ML-DFT-r2SCAN gives ordered Mg1.5Zn3.5Au in R-3m a predicted electronic band gap of 0.0 eV. ML-r2SCAN, from the Fermi surface gives Zn2Ag3 in I4/mmm an average plasma frequency ω_p of 8.8 eV. ML-DFT-r2SCAN predicts that Na2Cd12S15 in P1 has an electronic part of the relative permittivity at the r²SCAN level of 5.5. ML-DFT-PBEsol gives a V_Bi^{0} center in Y5Te2Bi in I4/mcm (Bi-rich) a defect formation enthalpy ΔH_f of 3.7 eV.